Surrogate-model predictions

ML-predicted r2SCAN+rVV10 run on P4/mmm TaRu(101) on Fm-3m Co(100) finished: work of interfacial separation = 5 J m-2
ML-predicted r2SCAN+rVV10 run on Cr2AlC(0001)/HfGe2(021) interface finished: work of interfacial separation = 3.9 J m-2
ML-predicted r2SCAN+rVV10 run on TmNiSb(100)/CuAlTe2(001) interface finished: work of interfacial separation = 1.9 J m-2
ML-predicted r2SCAN+rVV10 run on Fm-3m Pd(111) on P6/mmm HfB2(11-20) finished: work of interfacial separation = 4.8 J m-2
ML-predicted r2SCAN+rVV10 run on TaC(100)/cubic PbTiO3(100) interface (remark: this method failed a lab check: work of separation) finished: work of interfacial separation = 1.5 J m-2
ML-predicted r2SCAN+rVV10 run on Li2AgSb(100)/BaCl2(100) interface finished: work of interfacial separation = 0.7 J m-2
ML-predicted r2SCAN+rVV10 run on cubic NbN(100)/cubic C(111) interface (remark: this method failed a lab check: work of separation) finished: work of interfacial separation = 5 J m-2
ML-predicted r2SCAN+rVV10 run on Pt(111) on TiO2-ended BaTiO3(001) (cubic perovskite structure) (remark: this method failed a lab check: a work of adhesion's change between two substrates) finished: work of separation (WoS) = 1.4 J m-2
ML-predicted r2SCAN+rVV10 run on hexagonal NbN(10-10)/Bi2O2Se(101) interface (remark: this method failed a lab check: work of separation) finished: work of interfacial separation = 0.6 J m-2
ML-predicted r2SCAN+rVV10 run on P63/mmc MnAs(10-10) on I41/a SrMoO4(001) (remark: this method failed a lab check: work of separation) finished: work of interfacial separation = 0.5 J m-2
ML-predicted r2SCAN+rVV10 run on LaTe(100)/ScPt3(100) interface finished: work of interfacial separation = 2.7 J m-2
ML-predicted r2SCAN+rVV10 run on PtGe2(010)/NdGa2(10-12) interface finished: work of interfacial separation = 2.2 J m-2
ML-predicted r2SCAN+rVV10 run on Ru(0001)/InS(100) interface (remark: this method failed a lab check: work of separation) finished: work of interfacial separation = 1.9 J m-2
ML-predicted r2SCAN+rVV10 run on Cd(10-10)/BeO(10-10) interface (remark: this method failed a lab check: work of separation) finished: work of interfacial separation = 0.5 J m-2
ML-predicted r2SCAN+rVV10 run on ZnCl2(100)/CaPtO3(010) interface finished: work of interfacial separation = 2.3 J m-2
ML-predicted r2SCAN+rVV10 run on I41/amd LuVO4(100) on P-3m1 Pd3P2S8(0001) finished: work of interfacial separation = 0.2 J m-2
ML-predicted r2SCAN+rVV10 run on Ti3InN(110)/PrMg(100) interface finished: work of interfacial separation = 2.6 J m-2
ML-predicted r2SCAN+rVV10 run on Hf3AlN(010)/MoGe2(100) interface finished: work of interfacial separation = 4.4 J m-2
ML-predicted r2SCAN+rVV10 run on film of Na(110) on SnO2(101) (rutile type) (remark: this method failed a lab check: a work of adhesion's change between two substrates) finished: work of separation (WoS) = 2.1 J m-2
ML-predicted r2SCAN+rVV10 run on P63/mmc Er(0001) on P63/mmc MoTe2(0001) (remark: this method failed a lab check: work of separation) finished: work of interfacial separation = 1.8 J m-2
ML-predicted r2SCAN+rVV10 run on NbRu(101)/trigonal GeO2(01-11) interface (remark: this method failed a lab check: work of separation) finished: work of interfacial separation = 3.3 J m-2
ML-predicted r2SCAN+rVV10 run on CuBSe2(101)/ferroelectric orthorhombic HfO2(210) interface finished: work of interfacial separation = 1.3 J m-2
ML-predicted r2SCAN+rVV10 run on ZrCoBi(110)/TlF(100) interface finished: work of interfacial separation = 0.5 J m-2
ML-predicted r2SCAN+rVV10 run on Ag(111)/Th3P4(110) interface (remark: this method failed a lab check: work of separation) finished: work of interfacial separation = 1.5 J m-2